Output of a DFT surrogate (not calculations):

La6PdAu (I4/mmm), (301) surface by ML-RPBE -> adsorption energy of N by RPBE -2.42 eV
Fe₁₇S₁₅ (#221), (100)-oriented surface by ML-RPBE -> adsorption energy of OH by RPBE 0.16 eV